Estimates for ideal, clean interfaces

estimated r²SCAN+rVV10 gives a CaAg (001) (Cmcm)/InN (11-20) (P6_3mc) stack (remark: this method failed a lab check: work of separation) an ideal work of separation of 1.7 J/m^2. estimated r²SCAN+rVV10 gives Pnma LaRhO3(110) on Ibam SiS2(100) an ideal work of separation of 0.7 J/m^2. estimated r²SCAN+rVV10 gives a Pd2B (010) (Pnnm)/NbAs (001) (I4_1md) stack an ideal work of separation of 3.5 J/m^2. estimated r²SCAN+rVV10 gives a MnPt (110) (P4/mmm)/Hf2Ge (101) (I4/mcm) stack an ideal work of separation of 3.5 J/m^2. estimated r²SCAN+rVV10 gives a TiNiSn (100) (F-43m)/PbZrO3 (001) (Pbam) stack an ideal work of separation of 1.6 J/m^2. estimated r²SCAN+rVV10 predicts that Cu(111) on Ta2O5(111) (B-type pentoxide structure) (remark: this method failed a lab check: a work of adhesion's change between two substrates) has an ideal work of separation of 0.9 J/m^2. estimated r²SCAN+rVV10 predicts that an IrO2 (101) (P4_2/mnm)/YSi (001) (Cmcm) stack has an ideal work of separation of 3.4 J/m^2. estimated r²SCAN+rVV10 predicts that P42/mnm CrO2(100) on F-43m LiAlGe(110) (remark: this method failed a lab check: work of separation) has an ideal work of separation of 2.1 J/m^2. estimated r²SCAN+rVV10 predicts that Pm-3n Cr3Si(110) on Fd-3m LiGa(100) has an ideal work of separation of 3.3 J/m^2. estimated r²SCAN+rVV10 predicts that Ga (010) in contact with Zr-ended Zr2SnC (0001) (remark: this method has passed no lab check, and failed one on pairs that react) has an ideal work of separation of 3.6 J/m^2. estimated r²SCAN+rVV10 gives a Bi2Ir2O7 (111) (Fd-3m)/Os (0001) (P6_3/mmc) stack an ideal work of separation of 3.2 J/m^2. estimated r²SCAN+rVV10 gives Pa-3 PdAs2(100) on P4/mmm FeNi(101) an ideal work of separation of 2.6 J/m^2. estimated r²SCAN+rVV10 predicts that a TaN (10-10) (P-62m)/Ti3Al (0001) (P6_3/mmc) stack has an ideal work of separation of 6.2 J/m^2. estimated r²SCAN+rVV10 gives Tl (0001) in contact with Y-ended YB2 (0001) (remark: this method has passed no lab check, and failed one on pairs that react) an ideal work of separation of 1.6 J/m^2. estimated r²SCAN+rVV10 gives Cu3Au (111) in contact with Li2SiO3 (100) (remark: this method failed a lab check: a work of adhesion's change between two substrates) an ideal work of separation of 0.6 J/m^2. estimated r²SCAN+rVV10 gives a Mo2GaC (0001) (P6_3/mmc)/ZrO2 (111) (Fm-3m) stack (remark: this method failed a lab check: work of separation) an ideal work of separation of 1.8 J/m^2. estimated r²SCAN+rVV10 predicts that a CuAlO2 (01-12) (R-3m)/CaF2 (110) (Fm-3m) stack has an ideal work of separation of 0.8 J/m^2. estimated r²SCAN+rVV10 gives a TiAlN2 (001) (P4/mmm) [rock salt (100)]/SrS (100) (Fm-3m) stack (remark: this method failed a lab check: work of separation) an ideal work of separation of 0.8 J/m^2. estimated r²SCAN+rVV10 gives a Ta2AlC (0001) (P6_3/mmc)/BaMg2P2 (10-11) (P-3m1) stack (remark: this method failed a lab check: work of separation) an ideal work of separation of 1.9 J/m^2. estimated r²SCAN+rVV10 gives a Cu3VS4 (110) (P-43m)/ZrS3 (001) (P2_1/m) stack an ideal work of separation of 0.6 J/m^2. estimated r²SCAN+rVV10 predicts that a Ti2AlC (0001) (P6_3/mmc)/NbPd3 (101) (I4/mmm) stack has an ideal work of separation of 4.4 J/m^2. estimated r²SCAN+rVV10 gives a LiGa (111) (Fd-3m)/Si3N4 (0001) (P6_3/m) stack (remark: this method failed a lab check: work of separation) an ideal work of separation of 2.4 J/m^2. estimated r²SCAN+rVV10 predicts that Ni (111) in contact with HfSi (210) (remark: this method has passed no lab check, and failed one on pairs that react) has an ideal work of separation of 4 J/m^2. estimated r²SCAN+rVV10 predicts that a Mg (0001) (P6_3/mmc)/PdSi (111) (Pnma) stack has an ideal work of separation of 2.1 J/m^2. estimated r²SCAN+rVV10 gives an Ag3Sn (021) (Pmmn)/Mo2N (101) (I4_1/amd) stack an ideal work of separation of 3.3 J/m^2. estimated r²SCAN+rVV10 gives a Sb2Te2Se (0001) (R-3m)/CaIn2P2 (0001) (P6_3/mmc) stack an ideal work of separation of 0.9 J/m^2. estimated r²SCAN+rVV10 gives In(101) on KCl(001) (rock salt structure) (remark: this method failed a lab check: a work of adhesion's change between two substrates) an ideal work of separation of 0.2 J/m^2. estimated r²SCAN+rVV10 gives a LuMg (110) (Pm-3m)/Pd7Se2 (001) (P2_1/c) stack an ideal work of separation of 3.9 J/m^2. estimated r²SCAN+rVV10 predicts that C2/m Pt3Si(10-1) on I4/mmm Sr2TiO4(001) (remark: this method failed a lab check: work of separation) has an ideal work of separation of 1.8 J/m^2. estimated r²SCAN+rVV10 gives P63/mmc Mg(10-11) on P6/mmm SrAg5(0001) an ideal work of separation of 1.9 J/m^2. estimated r²SCAN+rVV10 gives a TaB2 (10-11) (P6/mmm)/LaTe (100) (Fm-3m) stack an ideal work of separation of 1.5 J/m^2. estimated r²SCAN+rVV10 gives an AlB2 (10-11) (P6/mmm)/Ta2Ni (110) (I4/mcm) stack an ideal work of separation of 4.8 J/m^2.